Estimated by a model fitted to DFT

{"formula": "monoclinic HfO2", "sg": "P2_1/c", "case": "Ni–Sr complex (Ni_i–Sr_Hf)", "xc": "ML-DFT-HSE06", "remark": "shallow levels aren't counted", "(-/2-) defect level above the top of the valence band [eV]": 3.76}
{"formula": "β-Si3N4", "case": "Zr–Se complex (Zr_Si–Se_N)", "xc": "surrogate DFT-HSE06", "remark": "shallow levels aren't counted", "(2-/3-) defect level above the top of the valence band [eV]": 5.6}
{"formula": "diamond (C)", "case": "Sn–Mo complex (Sn_C–Mo_C)", "xc": "ML-DFT-HSE06", "remark": "shallow levels aren't counted", "(0/-) defect level above the top of the valence band [eV]": 4.29}
{"formula": "2H-MoS2", "sg": "P63/mmc", "case": "Ni on Mo's site next to interstitial O", "xc": "surrogate DFT-HSE06", "remark": "shallow levels aren't counted", "(2-/3-) defect level above the top of the valence band [eV]": 1.42}
{"formula": "c-Si", "case": "complex formed by a N interstitial and substitutional vanadium", "xc": "ML-predicted DFT-HSE06", "remark": "shallow levels aren't counted", "(+/0) defect level above the top of the valence band [eV]": 0.05}
{"formula": "alpha-GaN", "case": "Zr–As complex (Zr_Ga–As_Ga)", "xc": "ML-DFT-HSE06", "remark": "shallow levels aren't counted", "(3+/+) defect level above the top of the valence band [eV]": 1.88}
{"formula": "HfSiO4", "sg": "I41/amd", "case": "Ba on Si's site next to Mn on Si's site", "xc": "ML-DFT-HSE06", "remark": "shallow levels aren't counted", "(-/2-) defect level above the top of the valence band [eV]": 2.9}
{"formula": "wurtzite BeO", "sg": "P6_3mc", "case": "complex formed by a vanadium interstitial and S incorporated on the O sublattice", "xc": "ML-DFT-HSE06", "remark": "shallow levels aren't counted", "(2-/3-) defect level above the top of the valence band [eV]": 9.18}